Surrogate-model predictions

α-Al2O3 (R-3c), As on O's site next to Ge on Al's site by ML-HSE → complex binding energy for As_O^+3 + Ge_Al^+1 ⇌ (As_O-Ge_Al)^+4 (> 0 is attractive) -0.66 eV
2H-molybdenum disulfide, B on the Mo site neighboring O on the S site by estimated HSE → complex binding energy for B_Mo^-1 + O_S^0 ⇌ (B_Mo-O_S)^-1 (> 0 is attractive) 0.19 eV
diamond cubic silicon (#227), substitutional Pd neighboring Co in an interstitial position by estimated HSE → complex binding energy for Pd_Si^0 + Co_i^+1 ⇌ (Pd_Si-Co_i)^+1 (> 0 is attractive) 0.6 eV
monoclinic HfO2 (P21/c), Lu on Hf's site next to interstitial Hf by ML-HSE → complex binding energy for Lu_Hf^-1 + Hf_i^+4 ⇌ (Lu_Hf-Hf_i)^+3 (> 0 is attractive) 1.37 eV
4H-silicon carbide, Ga on the Si site neighboring In on the C site by estimated HSE → complex binding energy for Ga_Si^-1 + In_C^+2 ⇌ (Ga_Si-In_C)^+1 (> 0 is attractive) 1.53 eV
wurtzite gallium nitride, Si on the Ga site neighboring Cl in an interstitial position by ML-estimated HSE → complex binding energy for Si_Ga^+1 + Cl_i^+1 ⇌ (Si_Ga-Cl_i)^+2 (> 0 is attractive) -0.36 eV
anatase titanium dioxide, F on the O site neighboring Li in an interstitial position by ML-predicted HSE → complex binding energy for neutral pair from neutral constituents (> 0 is attractive) -0.1 eV
cubic gallium arsenide, Hf on the Ga site neighboring Sc on the Ga site by ML-predicted HSE → complex binding energy for Fermi energy at the conduction band edge (> 0 is attractive) 0.04 eV